Machine-learning estimates (not calculations).

Compound & Space group & Functional & Surface energy per unit area [J m-2] \\
\hline
orthorhombic YGaO3(120) slab & Pnma & ML-r²SCAN & 1.54 \\